Surrogate-model predictions

Compound  Theory  Remark  Result
HfGe2 (001)/Cu3TaS4 (100) stack  ML-predicted r²SCAN+rVV10  this method failed a lab check: work of separation  ideal work of separation (W_sep) 1.2 J/m²
NiSb2 (010)/Ti4O5 (101) stack  ML-predicted r²SCAN+rVV10  -  ideal work of separation (W_sep) 2.4 J/m²
Fd-3m HfMo2(111) on Fm-3m Co2FeAl(111)  ML-predicted r²SCAN+rVV10  -  ideal work of separation (W_sep) 5 J/m²
Cr (110) coating on olivine-structured BeAl2O4 (101)  ML-predicted r²SCAN+rVV10  this method failed a lab check: a work of adhesion's change between two substrates  separation work 1.6 J/m²
TbN (100)/Ba3SiO5 (001) stack  ML-predicted r²SCAN+rVV10  -  ideal work of separation (W_sep) 0.8 J/m²
CuAlTe2 (001)/CsCl (110) stack  ML-predicted r²SCAN+rVV10  -  ideal work of separation (W_sep) 0.2 J/m²
tetragonal MoO2 (101)/FeNi3 (111) stack  ML-predicted r²SCAN+rVV10  -  ideal work of separation (W_sep) 2.3 J/m²
fcc Co (111)/tetragonal MoO2 (101) stack  ML-predicted r²SCAN+rVV10  -  ideal work of separation (W_sep) 2.2 J/m²
TiS3 (001)/AlSb (110) stack  ML-predicted r²SCAN+rVV10  -  ideal work of separation (W_sep) 0.4 J/m²
Ce (001) coating on calcite-structured CaCO3 (10−14)  ML-predicted r²SCAN+rVV10  this method failed a lab check: a work of adhesion's change between two substrates  separation work 0.8 J/m²
Sr (001) coating on O-terminated delafossite-structured PtCoO2 (01−11)  ML-predicted r²SCAN+rVV10  this method has passed no lab check, and failed one on pairs that react  separation work 2.8 J/m²
NbBO4 (110)/LiBr (100) stack  ML-predicted r²SCAN+rVV10  -  ideal work of separation (W_sep) 0.4 J/m²